Within ML-r²SCAN, against HSE06's band edges, interstitial Al in Pb5Zr3Ti2O15 (space group Pna21) is found to have a defect's deepest level, from the nearer band edge of 0.68 eV. A zinc atom occupying an indium lattice site (Zn_In) in orthorhombic silver indium sulfide AgInS2 (space group #33) was studied in ML-r²SCAN, against HSE06's band edges, where its defect's deepest level, from the nearer band edge equals 0.275 eV. O vacancy in YAl3O6 (space group P-1) was studied in ML-r²SCAN, against HSE06's band edges, where its defect's deepest level, from the nearer band edge equals 2.73 eV. Interstitial C in Hf7SiO16 (space group P1) was studied in ML-r²SCAN, against HSE06's band edges, where its defect's deepest level, from the nearer band edge equals 2.90 eV. Within ML-r²SCAN, against HSE06's band edges, a sodium atom occupying a strontium lattice site (Na_Sr) in tetragonal strontium tin oxide Sr2SnO4 (space group #139) is found to have a defect's deepest level, from the nearer band edge of 1.12 eV. Within ML-r²SCAN+rVV10, against HSE06's band edges, a hydrogen interstitial defect (H_i) in cubic Na3PoF (space group #221) is found to have a defect's deepest level, from the nearer band edge of 0.90 eV. A carbon atom occupying a nitrogen lattice site (C_N) in monoclinic yttrium aluminum nitride YAl3N4 (space group #8) was studied in ML-r²SCAN, against HSE06's band edges, where its defect's deepest level, from the nearer band edge equals 1.71 eV. Within ML-r²SCAN, against HSE06's band edges, Al on Si's site in Si (space group Cmcm) is found to have a defect's deepest level, from the nearer band edge of 0.170 eV. A cobalt atom occupying a tin lattice site (Co_Sn) in rhombohedral cadmium indium tin oxide CdIn2SnO6 (space group #146) was studied in ML-r²SCAN, against HSE06's band edges, where its defect's deepest level, from the nearer band edge equals 1.16 eV. Within ML-r²SCAN, against HSE06's band edges, a nitrogen atom occupying a sulfur lattice site (N_S) in monoclinic copper zinc indium sulfide Cu2ZnIn2S5 (space group #8) is found to have a defect's deepest level, from the nearer band edge of 0.283 eV. A zinc interstitial defect (Zn_i) in monoclinic Y2SiO5 (space group #15) was studied in ML-r²SCAN, against HSE06's band edges, where its defect's deepest level, from the nearer band edge equals 2.20 eV. Within ML-r²SCAN+rVV10, against HSE06's band edges, an antimony atom occupying a sulfur lattice site (Sb_S) in hexagonal tungsten sulfide WS2 (space group #194) is found to have a defect's deepest level, from the nearer band edge of 0.281 eV. Within ML-r²SCAN+rVV10, against HSE06's band edges, a calcium interstitial defect (Ca_i) in hexagonal zinc telluride ZnTe (space group #181) is found to have a defect's deepest level, from the nearer band edge of 0.277 eV. Within ML-r²SCAN, against HSE06's band edges, a beryllium interstitial defect (Be_i) in tetragonal ZnCN2 (space group #122) is found to have a defect's deepest level, from the nearer band edge of 2.14 eV. Within ML-r²SCAN+rVV10, against HSE06's band edges, a sodium interstitial defect (Na_i) in orthorhombic SiNF (space group #29) is found to have a defect's deepest level, from the nearer band edge of 1.51 eV. Interstitial Si in MgMoO4 (space group C2/m) was studied in ML-r²SCAN, against HSE06's band edges, where its defect's deepest level, from the nearer band edge equals 2.26 eV. Within ML-r²SCAN, against HSE06's band edges, interstitial F in IrN2 (space group P21/c) is found to have a defect's deepest level, from the nearer band edge of 0.330 eV. A calcium atom occupying a lanthanum lattice site (Ca_La) in orthorhombic lanthanum tin oxide La2SnO5 (space group #62) was studied in ML-r²SCAN, against HSE06's band edges, where its defect's deepest level, from the nearer band edge equals 1.12 eV. Within ML-r²SCAN, against HSE06's band edges, Be on Ga's site in CaGa2O4 (space group Pnma) is found to have a defect's deepest level, from the nearer band edge of 1.38 eV. Within ML-r²SCAN, against HSE06's band edges, a thallium atom occupying a magnesium lattice site (Tl_Mg) in monoclinic samarium magnesium palladium oxide Sm2MgPdO6 (space group #14) (remark: 4f levels left out) is found to have a defect's deepest level, from the nearer band edge of 1.04 eV. A chlorine interstitial defect (Cl_i) in rhombohedral magnesium tungsten oxide Mg3WO6 (space group #146) was studied in ML-r²SCAN, against HSE06's band edges, where its defect's deepest level, from the nearer band edge equals 2.24 eV. Within ML-r²SCAN, against HSE06's band edges, interstitial Cl in GaNbO4 (space group P2/c) is found to have a defect's deepest level, from the nearer band edge of 2.07 eV. A barium atom occupying an indium lattice site (Ba_In) in rhombohedral indium molybdenum oxide In6MoO12 (space group #148) was studied in ML-r²SCAN, against HSE06's band edges, where its defect's deepest level, from the nearer band edge equals 1.35 eV. Within ML-r²SCAN, against HSE06's band edges, an antimony atom occupying a selenium lattice site (Sb_Se) in triclinic Cu2InAlSeS3 (space group #1) is found to have a defect's deepest level, from the nearer band edge of 0.76 eV.